Machine-learning estimates, not calculations

Im-3m Ir3Ge7(100) on P63/mmc SrCuAs(10-10); ML-estimated r2SCAN+rVV10 (remark: this method failed a lab check: work of separation); work of separation 1.73 J/m2
R-3c Ga2O3(01-12) on R-3c Cr2O3(01-12); ML-estimated r2SCAN+rVV10; work of separation 3.58 J/m2
I4/mcm Ni2B(101) on I4/mcm CuAl2(211); ML-estimated r2SCAN+rVV10; work of separation 3.87 J/m2
L12 HfIr<sub>3</sub>(110) on AlB2-type YSi<sub>2</sub>(10-11); ML-estimated r2SCAN+rVV10; work of separation 4.36 J/m2
P4/mmm NbIr(101) on P-62m Pd2Si(11-21); ML-estimated r2SCAN+rVV10; work of separation 3.88 J/m2
TiO<sub>2</sub>(101) [I4<sub>1</sub>/amd] on orthorhombic TlF(001); ML-estimated r2SCAN+rVV10; work of separation 0.6 J/m2
Pnma MoGe2(101) on C2/m Nb6C5(021); ML-estimated r2SCAN+rVV10; work of separation 2.87 J/m2
C15 YRh<sub>2</sub>(111) on WC-type ZrTe(10-11); ML-estimated r2SCAN+rVV10; work of separation 2.81 J/m2
orthorhombic BaPbO<sub>3</sub>(110) on rhombohedral LiRhO<sub>2</sub>(0001); ML-estimated r2SCAN+rVV10; work of separation 1.07 J/m2
Im-3m Ta(110) on Pm-3m CsAu(110); ML-estimated r2SCAN+rVV10 (remark: this method failed a lab check: work of separation); work of separation 1.62 J/m2
CuZn(110) coating on YF<sub>3</sub>(010); ML-estimated r2SCAN+rVV10 (remark: this method failed a lab check: a work of adhesion's change between two substrates); work of separation 0.32 J/m2
fcc Pt(100) on trigonal BaMg<sub>2</sub>P<sub>2</sub>(0001); ML-estimated r2SCAN+rVV10 (remark: this method failed a lab check: work of separation); work of separation 2.75 J/m2